Machine-learning estimates, not calculations

Cu$_{3}$Sn (100)/NdPt$_{2}$ (111)
functional: ML-estimated r²SCAN+rVV10
work of separation: 2.8 J/m²

AgYTe$_{2}$ (101)/LaSeF (0001)
functional: ML-estimated r²SCAN+rVV10
work of separation: 1.1 J/m²

Ga (100)/NbGa$_{3}$ (001)
functional: ML-estimated r²SCAN+rVV10
work of separation: 2.3 J/m²

Fm-3m Ar(111) on P42/mnm GeO2(100)
functional: ML-estimated r²SCAN+rVV10
work of separation: 0.1 J/m²

CoPt (100)/BaSiN$_{2}$ (010)
functional: ML-estimated r²SCAN+rVV10
remark: this method failed a lab check: work of separation
work of separation: 0.9 J/m²

Y$_{2}$C (0001)/Pd$_{2}$B (010)
functional: ML-estimated r²SCAN+rVV10
work of separation: 3.1 J/m²

Cr (110)/NiSi (011) interface
functional: ML-estimated r²SCAN+rVV10
remark: this method has passed no lab check, and failed one on pairs that react
work of separation: 3.8 J/m²

Fm-3m Cu(100) on C2/c BiVO4(110)
functional: ML-estimated r²SCAN+rVV10
remark: this method failed a lab check: work of separation
work of separation: 1 J/m²

P63/mmc Tc(0001) on R-3m YOF(0001)
functional: ML-estimated r²SCAN+rVV10
remark: this method failed a lab check: work of separation
work of separation: 0.7 J/m²

P6/mmm LaCu2(0001) on Pm-3m YZn(100)
functional: ML-estimated r²SCAN+rVV10
work of separation: 3.1 J/m²

TaMoN (001)/YPt$_{2}$ (110)
functional: ML-estimated r²SCAN+rVV10
work of separation: 2.1 J/m²

TiGa$_{3}$ (112)/Tb (0001)
functional: ML-estimated r²SCAN+rVV10
work of separation: 2.8 J/m²